Surrogate-model predictions

Task: estimate the ML-predicted HSE06 result for the As_C-Cl_C complex in zinc-blende SiC.
Answer: fixed-charge binding energy (q = +2) -0.36 eV

Task: estimate the ML-estimated HSE06 result for the nearest-neighbour pair of Li at a site normally held by Hf and W on the Hf sublattice in monoclinic HfO2.
Answer: binding energy (positive if they attract) (Li_Hf(-3) + W_Hf(+2) → Li_Hf–W_Hf(-1)) 1.81 eV